the MgBe4Te5(010) surface [Cmc2_1] (from the bulk band edges) was studied in ML-HSE06, where its VBM depth below vacuum equals 5.67 eV.
Within ML-DD-RSH-CAM, the Vac_N defect in AlTa3N6 [Cmcm] (remark: further charges may be stable) is found to have a (0/1-) CTL above the VBM of 2.27 eV.
an amorphous SiO2/HfO2 stack with an oxide layer whose cations are 50% silver and 50% radium was studied in ML-r2SCAN (remark: a learned potential made the glass; this method failed a lab check; the HfO2 is largely crystalline), where its V_t shift equals -1.214 V.
Within ML-r2SCAN on a learned potential's paths, O migration by the vacancy mechanism in Ac3YO6 [Ia-3] (charge: -2, path: the easiest) is found to have an activation energy for migration of 0.79 eV.